Predictions of a model fitted to DFT (not simulated directly).

[ML-r2SCAN+rVV10] Cd(10-10)/ML GaTe junction: unrelaxed W_sep = 0.32 J m-2
[ML-DFT-r2SCAN] WBa/a-Al2O3 stack (remark: a learned potential made the glass; this method failed a lab check): eWF = 3.28 eV
[ML-r2SCAN with HSE06 band edges] Cs5InTe3 (space group P1), Te on In's site, in the growth that favours it most (remark: further charges may be stable): formation energy with the Fermi level at midgap = 0.78 eV
[an ML model of the study of adsorption in HSE06 (starting from r2SCAN's structures)] (001) MgZnB2O5 surface (space group C2, No. 5): energy of chlorine adsorption with the Heyd–Scuseria–Ernzerhof (HSE06) functional = 1.33 eV